Q: What does ML-r2SCAN give for Ag2RhO4 [Cmce]?
A: The energy of formation is -0.45 eV per atom.

Task: estimate the ML-r2SCAN result for amorphous Ni0.73Hf0.18W0.09 alloy (remark: a learned potential made the glass).
Answer: formation energy -0.16 eV/atom

Q: What does ML-r2SCAN give for Na2S2O7 (sodium pyrosulfate) [C2/c, #15]?
A: The electronic permittivity is 2.21.

Q: What does ML-r2SCAN+rVV10 give for 2L-ULaTe6 (remark: this method failed a lab check)?
A: The work of separation is 0.378 J/m².